Machine-learning estimates, not calculations

Calculations on the (Na_{i} + F_{O}) complex in monoclinic hafnium dioxide with surrogate hybrid DFT (HSE06) yield a binding energy (positive if they attract) (F_O(0) + Na_i(-1) → F_O–Na_i(-1)) of 0.62 eV.
Calculations on the (C_{i} + Ni_{Si}) complex in 4H-carborundum with ML-predicted hybrid DFT (HSE06) yield a binding energy (positive if they attract) (Ni_Si(-1) + C_i(0) → Ni_Si–C_i(-1)) of 2.08 eV.